β-Al₀.₇₅Ga₁.₂₅O₃/β-Al₁.₂₅Ga₀.₇₅O₃, strained to β-Al₁.₅In₀.₂₅Ga₀.₂₅O₃ (−201) was studied in an ML model of a dielectric-dependent hybrid with spin–orbit coupling (remark: this method failed a lab check), where its VBO (first layer − the second layer) equals 0.17 eV.